Formula & Space group & Functional & Surface energy [J/m2] \\
\hline
C14H24Br3CoN4(1-10) & P-1 & ML-DFT (r2SCAN) & 0.04 \\